Calculated results with some random noise added

compound  case  method  remark  migration barrier along [0 1 0] [eV]
ordered crystalline InGaZnO4  diffusion of interstitial tungsten, charge state +6  approximate r2SCAN  In r2SCAN a form with the displaced host atom further from the guest, or the host further rearranged, lies up to 2.0 eV below the lowest compact form  1.73